Machine-learning estimates, not calculations

## monoclinic gallia, As_{O}–Zn_{Ga} complex
ML-HSE results
association energy (positive if bound) for (As_{O}-Zn_{Ga})⁻ formed from As_{O}⁰ + Zn_{Ga}⁻: 0.24 eV